Rough figures, taken from calculations and perturbed at random.

Going by approximate r2SCAN+rVV10, the unrelaxed work of separation for WSi₂N₄ monolayer/Ag (110) should be 0.17 J/m².
For a system consisting of HfRu on amorphous HfO2 (remark: a learned potential made the glass), the approximate r²SCAN unrelaxed work of separation is about 3.57 J/m².
Approximate r2SCAN+rVV10 predicts the unrelaxed work of separation for MoTe₂ monolayer/HfN (100) to be 1.81 J/m².
Next is a Cu₃Sb gate on Al₂O₃ (remark: a learned potential made the glass), where approximate r²SCAN puts the unrelaxed work of separation at 0.14 J/m².
